# Output of a DFT surrogate for materials that may not exist

ML-DFT (r2SCAN) run on orthorhombic Sc3Se (Pnma) finished: ΔHf (incl. SOC) = -0.9 eV/atom
ML-DFT (r2SCAN) run on monoclinic Cr3Pt7 (C2/c) finished: ΔHf (incl. SOC) = -0.3 eV/atom
ML-DFT (r2SCAN) run on Ta2Zr7 (P-31m) finished: ΔHf (incl. SOC) = 0.1 eV/atom
ML-DFT (r2SCAN) run on monoclinic Sc2Te6In (C2/m) finished: ΔHf (incl. SOC) = -0.8 eV/atom
ML-DFT (r2SCAN) run on Sc6NbZn6In6Pd12 (Cm) finished: ΔHf (incl. SOC) = -0.6 eV/atom
ML-DFT (r2SCAN) run on orthorhombic IrS2 (Pnma) finished: ΔHf (incl. SOC) = -0.5 eV/atom
ML-DFT (r2SCAN) run on cubic ScRhSb (F-43m) finished: ΔHf (incl. SOC) = -1.1 eV/atom
ML-r2SCAN+rVV10 run on trigonal Cs3Ag2PbBr9 (P-3m1) finished: ΔHf (incl. SOC) = -1.2 eV/atom
ML-r2SCAN+rVV10 run on monoclinic Ba4RhAu (C2/c) finished: ΔHf (incl. SOC) = -0.4 eV/atom
ML-r2SCAN+rVV10 run on rhombohedral ordered Ba0.3Sr0.2Ca0.5Se (R-3m) finished: ΔHf (incl. SOC) = -2.3 eV/atom
ML-DFT (r2SCAN) run on orthorhombic CrRh4Y (Pmmm) finished: ΔHf (incl. SOC) = -0.4 eV/atom
ML-DFT (r2SCAN) run on ZrWB (Fmmm) finished: ΔHf (incl. SOC) = -0.4 eV/atom